| formula | symmetry | case | method | remark | result |
|---|---|---|---|---|---|
| In0.5Al0.1875Ga0.3125As/Al0.5Ga0.5As interface (substrate: In0.25Al0.75As(001)) | - | - | ML-HSE06+SOC | this method failed a lab check | conduction band discontinuity ΔE_c (positive if higher in the second layer) 0.6 eV |
| ordered MgIn0.75Al0.25 | P4/mmm, no. 123 | (Al_Mg + Mg_Al) defect complex, charge: 0 | ML-DFT-r2SCAN | - | antisite pair formation energy (nearby sites) 0.2 eV |
| BaZnTiO4 | P-6 | - | ML-r2SCAN+rVV10, averaged at 300 K | - | average effective mass of holes 4 m0 |
| Ba2MnZn2As2O2 (105) | I4/mmm, no. 139 | - | ML-DFT-r2SCAN | - | surface energy 0.7 J/m² |
| Mn4SiSe2 | I4/mmm, no. 139 | - | ML-r2SCAN and PBEsol+U | - | high-frequency dielectric constant 10 |
| HfRhIrGa | P-1, no. 2 | - | ML-DFT-r2SCAN | - | ΔE_f -0.9 eV atom⁻¹ |
| Th3MnSi5 | P-62c, no. 190 | - | ML-DFT-r2SCAN | - | incompressibility 105 GPa |
| C12H7N3OS (101) | Cc, no. 9 | from the bulk band edges | ML-DFT-HSE06 | - | ionization potential (IP) 6.1 eV |
| Ta2Pt3Se8 | Pbam, no. 55 | fluorine incorporated on the selenium sublattice | ML-DFT-HSE06 | further charges may be stable | transition level ε(+1/0) measured from the VBM 0.8 eV |
| CaWO4(001) covered by Sn(100) | - | - | ML-r2SCAN+rVV10 with HSE06 band edges | - | electron Schottky barrier 1.2 eV |
| Se-S-As-B glass (12 at.% S, 9 at.% As and 8 at.% B, balance Se) | - | - | an ML model of a learned potential | - | ρ_mass 3.7 g/cm³ |
| AlON glass (42.6 at.% Al, 44.2 at.% O and 13.2 at.% N) | - | - | ML-DFT-HSE06 | a learned potential made the glass | estimated E_g including tail states 4.0 eV |
| CuZn(110) on BeAl2O4(100) (olivine structure) | - | - | ML-r2SCAN+rVV10 with HSE06 band edges | - | electron Schottky barrier 4.9 eV |
| PbSe (lead selenide) | Fm-3m, no. 225 | barium incorporated on the lead sublattice | ML-r2SCAN+rVV10 with HSE06 band edges | further charges may be stable | transition level ε(+1/0) measured from the VBM 0.0 eV |
| crystalline W3Lu on a-HfO2 | - | - | ML-DFT-r2SCAN | a learned potential made the glass; this method failed a lab check | metal gate effective work function 3.7 eV |
| Te-Se-Ga-As glass (29 at.% Se, 13 at.% Ga and 5 at.% As, balance Te) | - | - | ML-r2SCAN with HSE06's shift | a learned potential made the glass; this method failed a lab check | estimated Tauc bandgap E_g 0.7 eV |
| In0.25Ga0.75Sb/InAs interface (substrate: InAs(001)) | - | - | ML-HSE06+SOC | this method failed a lab check | conduction band discontinuity ΔE_c (positive if higher in the second layer) -0.8 eV |
| Sc4Al4Co18Au | Pmmm, no. 47 | - | ML-DFT-r2SCAN | - | estimated bandgap energy 0.0 eV |
| Cs6OI4 | R-3c, no. 167 | - | ML-r2SCAN+rVV10 | - | average electron effective mass 0.4 m0 |
| HfN2 (hafnium dinitride) | I4/mcm, no. 140 | (114) surface plane | ML-DFT-r2SCAN | - | surface energy 1.8 J/m² |
| Li8ZnO6 | P6_3cm, no. 185 | neutral lithium vacancy defect, Li-rich regime | ML-DFT-r2SCAN | - | defect formation energy 3.8 eV |
| Rb3AgBe2F8 | P-3m1, no. 164 | - | ML-DFT-r2SCAN | - | hole effective mass m_h* 33 m0 |
| Cd3CrO6 | R-3 | - | ML-DFT-HSE06 | - | high-frequency dielectric constant 6.2 |
| K3Mg2CoF9 | P-3m1, no. 164 | - | ML-DFT-HSE06 | - | estimated bandgap energy 5.3 eV |
| KNaYCl5 | C2/c | - | ML-DFT-r2SCAN | - | ΔE_f -2.4 eV atom⁻¹ |
| InTa on a-HfO2, with 7 interfacial O atoms per nm² | - | - | ML-DFT-r2SCAN | a learned potential made the glass; this method failed a lab check | metal gate effective work function 4.4 eV |
| KB3N2H12 | Cmcm | - | ML-DFT-HSE06 | - | estimated bandgap energy 7.0 eV |
| Rb7YP8O24 | P1, no. 1 | - | ML-r2SCAN+rVV10 | - | incompressibility 30 GPa |
| PbZrO3/Ba0.5Pb0.5SnO3 on LSAT(001) | - | - | an ML model of a dielectric-dependent hybrid+SOC | this method failed a lab check | conduction band discontinuity ΔE_c (positive if higher in the second layer) -0.8 eV |
| KTlLa2Br8 | R-3 | - | ML-r2SCAN+rVV10 | - | average electron effective mass 19 m0 |
| TaN-terminated Ta2N(10−11) covered by Pt(001) | - | - | ML-r2SCAN+rVV10 | this method failed a lab check | interfacial work of separation 4.1 J/m² |
| lead gallium silicon lanthanum oxide glass (Pb0.73Ga0.21Si0.03La0.03O1.15) | - | - | ML-r2SCAN+rVV10 | a learned potential made the glass | formation energy per atom -1.6 eV atom⁻¹ |